| crystal | space group | system | functional | heat of solution from its element [eV] |
|---|---|---|---|---|
| Mn | P4₁32, cubic | Pb at infinite dilution | ML-r²SCAN | 0.77 |